Machine-learning estimates, not calculations

Compound  Case  Method  Remark  Charge-state transition level (-/2-) referenced to the VBM [eV]
2H-MoS2  boron substitutional on molybdenum neighboring a phosphorus substitutional on sulfur (B_Mo–P_S)  ML-predicted hybrid DFT (HSE06)  shallow levels aren't counted  0.94